## interface between Cu3Au(111) and Si2N2O(010)
ML-r2SCAN+rVV10 with HSE06 band edges results
n-type SBH: 4.37 eV

## interface between Ni(001) and SrF2(111)
ML-r2SCAN+rVV10 with HSE06 band edges results
n-type SBH: 3.34 eV

## interface between Be(0001) and KBr(001)
ML-r2SCAN+rVV10 with HSE06 band edges results
n-type SBH: 3.99 eV

## interface between TiAl(101) and Na2O(111)
ML-r2SCAN+rVV10 with HSE06 band edges results
n-type SBH: 2.38 eV

## interface between In(101) and β-gallia-structured Al2O3(100)
ML-r2SCAN+rVV10 with HSE06 band edges results
n-type SBH: 2.43 eV

## interface between Cu(111) and MgO(001)
ML-r2SCAN+rVV10 with HSE06 band edges results
n-type SBH: 3.74 eV

## interface between CuAu(101) and Ta2O5(111)
ML-r2SCAN+rVV10 with HSE06 band edges results
n-type SBH: 1.25 eV

## interface between Pt(111) and Ti-terminated CaTiO3(010)
ML-r2SCAN+rVV10 with HSE06 band edges results
n-type SBH: 1.11 eV

## interface between Rh(111) and KCl(110)
ML-r2SCAN+rVV10 with HSE06 band edges results
n-type SBH: 2.80 eV

## interface between CoAl(110) and LaOCl(001)
ML-r2SCAN+rVV10 with HSE06 band edges results
n-type SBH: 1.97 eV

## interface between Cu(111) and anatase-structured TiO2(101)
ML-r2SCAN+rVV10 with HSE06 band edges results
n-type SBH: 0.15 eV

## NiAl(110) on LaInO3(100) (orthorhombic perovskite structure)
ML-r2SCAN+rVV10 with HSE06 band edges results
n-type SBH: 1.23 eV